# Values estimated by a neural network for materials that may not exist (not first-principles results)

With ML-r2SCAN+rVV10, we obtain for C9H18N4O2 [P-1, No. 2] a G-modulus of 6.3 GPa.
Calculations on Ir7MoN16 [P1] with ML-r2SCAN yield a G-modulus of 218 GPa.
With ML-r2SCAN, we obtain for RbUO3F [P21/m, No. 11] a G-modulus of 19.7 GPa.
With ML-r2SCAN, we obtain for Fe3CuAsPd5 [P-62m, No. 189] a G-modulus of 47.6 GPa.